Surrogate-model predictions

- Pnma Cr3C2(100) on Fm-3m Cu(100): ML-estimated r2SCAN+rVV10 work of separation 3.7 J m⁻²
- cubic ScAl₃(111) with a CsCl-type SmRh(100) overlayer: ML-estimated r2SCAN+rVV10 work of separation 3.8 J m⁻²